Estimates for ideal, clean interfaces

| compound | method | remark | interfacial work of separation [J/m^2] |
|---|---|---|---|
| P-3m1 Li2CeP2(0001) on top of P63/mmc Li3P(0001) | ML-estimated r²SCAN+rVV10 | - | 1.09 |
| P63mc CdBr2(0001) [4H polytype] on top of I-42d MgGeAs2(110) | ML-estimated r²SCAN+rVV10 | - | 0.15 |
| P63/mmc Sr(10-11) on top of R-3m Cs2O(10-14) | ML-estimated r²SCAN+rVV10 | this method failed a lab check: work of separation | 0.88 |
| P63/mmc Hf(0001) on top of Fd-3m ZrMo2(100) | ML-estimated r²SCAN+rVV10 | - | 4.21 |
| Pnma Co2Si(100) on top of P63/mmc Tm(10-10) | ML-estimated r²SCAN+rVV10 | - | 4.23 |
| P-3m1 ZrTe2(0001) on top of Cmcm YGe3(001) | ML-estimated r²SCAN+rVV10 | - | 0.63 |
| P21212 Pd7Se4(100) on top of P63/mmc LiO(10-10) | ML-estimated r²SCAN+rVV10 | this method failed a lab check: work of separation | 0.6 |
| R-3m Y2C(0001) on P63/mmc Ru(0001) | ML-estimated r²SCAN+rVV10 | - | 3.65 |
| Pm-3m LaPd3(110) on top of I4/mcm W5Si3(110) | ML-estimated r²SCAN+rVV10 | - | 3.62 |
| Pm-3m LaPd3(100) on top of Pmmn Cu3Sn(001) | ML-estimated r²SCAN+rVV10 | - | 2.83 |
| Cmmm Ta5B6(010) on Ccce AuSn4(010) | ML-estimated r²SCAN+rVV10 | - | 2.16 |
| R-3m PdCoO2(01-12) on top of Pnma Ni3B(001) | ML-estimated r²SCAN+rVV10 | - | 2.56 |
| P63/mmc VP(10-10) on Pnma BaCeO3(010) | ML-estimated r²SCAN+rVV10 | this method failed a lab check: work of separation | 0.95 |
| Pm-3m VTc(110) on P4/nmm Bi2OS2(001) | ML-estimated r²SCAN+rVV10 | this method failed a lab check: work of separation | 2.56 |
| Pm-3m TiIr3(100) on top of Im-3m Li(100) | ML-estimated r²SCAN+rVV10 | - | 3.47 |
| Im-3m V(110) on Pm-3n Nb3Au(111) | ML-estimated r²SCAN+rVV10 | - | 4.34 |
| Pnma NiSi(111) on top of Fm-3m Th(111) | ML-estimated r²SCAN+rVV10 | - | 3.63 |
| Ni(111)/MoSi2(110) (molybdenum disilicide type) | ML-estimated r²SCAN+rVV10 | this method has passed no lab check, and failed one on pairs that react | 4.37 |
| I4/mmm Hf3Te2(001) on P4/nmm CaHBr(001) | ML-estimated r²SCAN+rVV10 | this method failed a lab check: work of separation | 0.3 |
| Pm-3m TiTc(100) on top of Cmcm LaRh(010) | ML-estimated r²SCAN+rVV10 | - | 2.64 |
| Pm-3n Cr3Si(111) on P63/mmc WSe2(0001) | ML-estimated r²SCAN+rVV10 | this method failed a lab check: work of separation | 1.33 |
| Pnma Cr3C2(101) on top of P21212 Pd7Se4(110) | ML-estimated r²SCAN+rVV10 | - | 3.26 |
| Pm-3n V3Sb(110) on top of Fm-3m BaTe(100) | ML-estimated r²SCAN+rVV10 | this method failed a lab check: work of separation | 1.36 |
| Li(110) on VN(110) (rock salt structure) | ML-estimated r²SCAN+rVV10 | this method has passed no lab check, and failed one on pairs that react | 2.48 |